A fitted model's guesses for possibly hypothetical materials:

ML-hybrid DFT (HSE06) gives Zn vacancy in Zn7P10 (space group Fdd2) (remark: further charges may be stable) a transition level above valence band (+1/0) of 0.42 eV.
ML-DD-RSH-CAM predicts that the point defect Vac_O in Ca₂InO₃F (space group P4/nmm) (remark: further charges may be stable) has a transition level above valence band (+1/0) of 3.49 eV.
ML-r2SCAN with HSE06 band edges gives S on P's site in AlGeP (space group P3m1) (remark: further charges may be stable) a transition level above valence band (+1/0) of 1.24 eV.
ML-hybrid DFT (HSE06) predicts that Se on Al's site in MgAl2Se4 (space group Pnma) (remark: further charges may be stable) has a transition level above valence band (+1/0) of 1.13 eV.
ML-DD-RSH-CAM gives the point defect Ru_Cu in CuAlO₂ (space group R-3m) (remark: further charges may be stable) a transition level above valence band (+1/0) of 1.89 eV.
ML-r2SCAN with HSE06 band edges predicts that the point defect Cl_O in Y₂O₃ (space group C2/m) (remark: further charges may be stable) has a transition level above valence band (+1/0) of 5.16 eV.
ML-hybrid DFT (HSE06) predicts that the point defect S_Zn in CaZn₃S₄ (space group P-43m) (remark: further charges may be stable) has a transition level above valence band (+1/0) of 0.80 eV.
ML-DD-RSH-CAM gives the point defect Sc_Zr in Pb₃ZrTi₂O₉ (space group Cm) (remark: further charges may be stable) a transition level above valence band (+1/0) of 0.37 eV.
ML-hybrid DFT (HSE06) predicts that the point defect Hᵢ in Sr₇ZnW₁₆O₄₈ (space group Cm) (remark: further charges may be stable) has a transition level above valence band (+1/0) of 1.56 eV.
ML-r2SCAN+rVV10 with HSE06 band edges predicts that the point defect In_Sb in InSbSe (space group Pm) (remark: further charges may be stable) has a transition level above valence band (+1/0) of 0.17 eV.
ML-DD-RSH-CAM gives the point defect Oᵢ in SrBPO₅ (space group P1) (remark: further charges may be stable) a transition level above valence band (+1/0) of 2.49 eV.
ML-DD-RSH-CAM gives the point defect Pb_Ba in Ba₂InNbO₆ (space group Fm-3m) (remark: further charges may be stable) a transition level above valence band (+1/0) of 1.75 eV.
ML-r2SCAN with HSE06 band edges predicts that Sb on O's site in SrO2 (space group C2/c) (remark: further charges may be stable) has a transition level above valence band (+1/0) of 2.11 eV.
ML-r2SCAN+rVV10 with HSE06 band edges gives Sn on In's site in Ag2In2Se3S (space group C2) (remark: further charges may be stable) a transition level above valence band (+1/0) of 1.12 eV.
ML-hybrid DFT (HSE06) predicts that the point defect Smᵢ in SmTa₃O₉ (space group C2/m) (remark: further charges may be stable; 4f levels left out) has a transition level above valence band (+1/0) of 3.94 eV.
ML-r2SCAN with HSE06 band edges predicts that the point defect Mn_In in InGa₃N₄ (space group P-43m) (remark: further charges may be stable) has a transition level above valence band (+1/0) of 1.21 eV.